These calculated values have been blurred a little, so none is exact.

Within the approximate r2SCAN approximation, the migration barrier (along [0 1 0]) for interstitial Ni (Ni_{i}) diffusion in orthorhombic YF3 (No. 62, q = +2, unpaired electrons: 2) takes the value about 2.3 eV.
For reference, the approximate LDA (Quantum ESPRESSO, on a learned potential's structure) segregation energy per defect for the O-doped Cu Σ3(111) grain boundary (interstitial site 3, 3-fold supercell) is about -0.1 eV.
Note on interstitial Si (Si_{i}) diffusion in zinc-blende ZnSe (No. 216, q = +2): migration barrier (in all three dimensions) with approximate r2SCAN is about 0.75 eV.
Using approximate r2SCAN+rVV10 with HSE06 band edges, we find that the conduction offset (film less substrate) for the TlBiTe2(01-12)/PbO(100) interface is about -2.49 eV.
Entry for the W Σ3(112) grain boundary with P substituted at the loose site: approximate HSE06 (Ansatz, on a learned potential's structure, mesh ang: 24) segregation energy per defect = about -0.75 eV.
As for the Si0.8Ga0.2O1.63N0.18/GaSb interface (remark: a learned potential made the glass; this method failed its lab check), the hole barrier with approximate r2SCAN with hybrid band edges comes out at 3.81 eV.
[approximate r2SCAN] The segregation energy (from the interior of Si) for substitutional C on Ge or Si sites at the Si0.75Ge0.25/Si(001) interface (2D concentration of 1.69×10¹⁴ atoms per cm²) (remark: the alloy is an ordered stand-in) is about -0.05 eV.
The short answer is that the approximate r2SCAN segregation energy (from the interior of Al0.5Ga0.5As) for Cl as an interstitial at the interface of Al0.5Ga0.5As on GaAs(001) (1.56×10¹⁴ per cm²) is -0.1 eV.
For substitutional Sb on Ge or Si sites at the Ge/Si0.25Ge0.75(001) interface (2D concentration of 0.79×10¹⁴ atoms per cm²) (remark: the alloy is an ordered stand-in), the approximate r2SCAN segregation energy (from the interior of Si0.25Ge0.75) is about 0.04 eV.
The approximate HSE06 + SOC shift of the electron barrier for B for Si in the film (site 5, with 5 Ti and 3 Si as neighbours) at a contact of amorphous Ti0.50Si0.50 on Si, sample 1 is about 0.1 eV.
For the migration barrier (within the (0 0 1) plane) for La migration by the interstitial mechanism in InGaAs2 (P-4m2, ordered zinc-blende, charge +3), the approximate r2SCAN value is about 0.7 eV.
